Properties predicted by machine learning for real and hypothetical materials.

Bi2Ni4Ba3As2 (P-3m1) was studied in ML-r²SCAN+rVV10, where its visible light transmittance of a 10 nm film equals 42 %.